Estimates for ideal, clean interfaces

AgCuS (010) on a ZnAs$_{2}$ (100) substrate by ML-estimated r2SCAN+rVV10 => work of interfacial separation 0.9 J m-2
W$_{2}$B (211) on a TbAs (100) substrate by ML-estimated r2SCAN+rVV10 => work of interfacial separation 2.57 J m-2
Nb (110) on a Ni$_{3}$Si (111) substrate by ML-estimated r2SCAN+rVV10 => work of interfacial separation 4.56 J m-2
Rh$_{2}$P (100) on a SrMnO$_{3}$ (100) substrate by ML-estimated r2SCAN+rVV10 (remark: this method failed a lab check: work of separation) => work of interfacial separation 3.35 J m-2
Mg (0001) on a Rb$_{2}$PbCl$_{6}$ (111) substrate by ML-estimated r2SCAN+rVV10 (remark: this method failed a lab check: work of separation) => work of interfacial separation 1.72 J m-2
MgPd (100) on a RbNdO$_{2}$ (10$\bar{1}$4) substrate by ML-estimated r2SCAN+rVV10 (remark: this method failed a lab check: work of separation) => work of interfacial separation 0.95 J m-2
TiAl$_{3}$ (112) on a KBrO$_{3}$ (11$\bar{2}$0) substrate by ML-estimated r2SCAN+rVV10 (remark: this method failed a lab check: work of separation) => work of interfacial separation 5.22 J m-2
TiRu (110) on a tetragonal GeO$_{2}$ (110) substrate by ML-estimated r2SCAN+rVV10 (remark: this method failed a lab check: work of separation) => work of interfacial separation 2.76 J m-2
LuPd (110) on a ZrGeTe$_{4}$ (010) substrate by ML-estimated r2SCAN+rVV10 (remark: this method failed a lab check: work of separation) => work of interfacial separation 1.27 J m-2
P63/mmc BaAgSb(10-12) on Pnma YCuS2(100) by ML-estimated r2SCAN+rVV10 => work of interfacial separation 0.62 J m-2
P-3m1 ThCu2P2(10-11) on P2/c ScNbO4(110) by ML-estimated r2SCAN+rVV10 => work of interfacial separation 1.07 J m-2
CuAu (101)/NbSi$_{2}$ (11$\bar{2}$1) interface by ML-estimated r2SCAN+rVV10 (remark: this method has passed no lab check, and failed one on pairs that react) => work of separation (WoS) 2.82 J m-2